Estimates for ideal, clean interfaces

Formula, Functional, Work of separation W_sep [J/m2]
Cu₂MgSiSe₄(010) (Pmn2₁) covered by AgScSe₂(101̄0) (P3̄m1), ML-estimated r2SCAN+rVV10, 0.65